1L MoSi2N4 contacted by V(110) by ML-r2SCAN+rVV10 -> unrelaxed separation energy per unit area 1.10 J/m^2
monolayer WSi2N4 on TiSe2 by ML-r2SCAN+rVV10 -> unrelaxed separation energy per unit area 0.29 J/m^2
1L MoTe2 contacted by TaSe2 by ML-r2SCAN+rVV10 -> unrelaxed separation energy per unit area 0.34 J/m^2
monolayer WS2 on TiN(100) by ML-r2SCAN+rVV10 -> unrelaxed separation energy per unit area 0.66 J/m^2
monolayer InSe on Ag(110) by ML-r2SCAN+rVV10 -> unrelaxed separation energy per unit area 0.62 J/m^2
1L BiOBr contacted by graphite by ML-r2SCAN+rVV10 -> unrelaxed separation energy per unit area 0.26 J/m^2
monolayer BiOBr on Hf(0001) by ML-r2SCAN+rVV10 -> unrelaxed separation energy per unit area 1.02 J/m^2
1L SnS2 contacted by TaSe2 by ML-r2SCAN+rVV10 -> unrelaxed separation energy per unit area 0.24 J/m^2
monolayer WSi2N4 on IrTe2 by ML-r2SCAN+rVV10 -> unrelaxed separation energy per unit area 0.29 J/m^2
monolayer Sb2Te3 on PdTe2 by ML-r2SCAN+rVV10 -> unrelaxed separation energy per unit area 0.32 J/m^2
1L α-In2Se3 (tetrahedral In down) contacted by TiC(100) by ML-r2SCAN+rVV10 -> unrelaxed separation energy per unit area 0.34 J/m^2
1L WSe2 contacted by Zn(10-10) by ML-r2SCAN+rVV10 -> unrelaxed separation energy per unit area 0.40 J/m^2
monolayer ZrNCl on TaSe2 by ML-r2SCAN+rVV10 -> unrelaxed separation energy per unit area 0.23 J/m^2
1L WS2 contacted by Cu(111) by ML-r2SCAN+rVV10 -> unrelaxed separation energy per unit area 0.83 J/m^2
1L PtS2 contacted by VN(100) by ML-r2SCAN+rVV10 -> unrelaxed separation energy per unit area 0.95 J/m^2
1L α-In2Se3 (octahedral In down) contacted by Ir(110) by ML-r2SCAN+rVV10 -> unrelaxed separation energy per unit area 2.52 J/m^2
1L Bi2Se3 contacted by ZrC(100) by ML-r2SCAN+rVV10 -> unrelaxed separation energy per unit area 0.57 J/m^2
monolayer WSSe (Se side down) on Pd(100) by ML-r2SCAN+rVV10 -> unrelaxed separation energy per unit area 1.32 J/m^2
1L WSSe (Se side down) contacted by Co(0001) by ML-r2SCAN+rVV10 -> unrelaxed separation energy per unit area 0.94 J/m^2
monolayer MoSe2 on Pd(110) by ML-r2SCAN+rVV10 -> unrelaxed separation energy per unit area 1.47 J/m^2
monolayer ZrSe3 on Sn(100) by ML-r2SCAN+rVV10 -> unrelaxed separation energy per unit area 0.69 J/m^2
1L SnO contacted by ZrTe2 by ML-r2SCAN+rVV10 -> unrelaxed separation energy per unit area 0.21 J/m^2
1L SnSe2 contacted by Cr(110) by ML-r2SCAN+rVV10 -> unrelaxed separation energy per unit area 6.41 J/m^2
1L SnSe contacted by Ag(100) by ML-r2SCAN+rVV10 -> unrelaxed separation energy per unit area 0.89 J/m^2